{"compound": "Cl18Cs2PbRe6", "space_group": "R-3m", "method": "ML-DFT-r2SCAN", "B0 [GPa]": 16}